Surrogate-model predictions

- film of Li(110) on Hf-terminated aluminium diboride-type HfB2(0001): ML-r2SCAN+rVV10 (remark: this method has passed no lab check, and failed one on pairs that react) reversible work per unit area to separate the interface into two free surfaces 2.17 J/m2
- P4/mcc NbTe4(100) on Fm-3m ScN(100): ML-r2SCAN+rVV10 (remark: this method failed a lab check: work of separation) work per unit area to separate the interface into two free surfaces 0.51 J/m2